According to ML-DD-r2SCANH with spin-orbit coupling, AuBiCaSr [F-43m, no. 216] has an estimated band gap of 0.40 eV.
According to ML-GW (G0W0@r2SCAN), Ba5In6O14 [Cmc2_1, no. 36] has an estimated band gap of 3.46 eV.
At the ML-HSE06 hybrid DFT level, Nb2O21P6Zn [P-1, no. 2] shows an estimated band gap of 4.40 eV.
According to ML-HSE06 hybrid DFT, La2Rb3Te6Tl [C2/c, no. 15] has an estimated band gap of 0.94 eV.
According to ML-HSE06 hybrid DFT, MgS8Ti4 [C2/m, no. 12] has an estimated band gap of 0.00 eV.
According to ML-HSE06 hybrid DFT, AuTh2SbS8 [Cm] has an estimated band gap of 1.10 eV.
According to ML-HSE06 hybrid DFT, Cs2Se3Te [P2_1/c, no. 14] has an estimated band gap of 2.63 eV.
At the ML-HSE06 hybrid DFT level, AsS6Y3 [R-3, no. 148] shows an estimated band gap of 2.60 eV.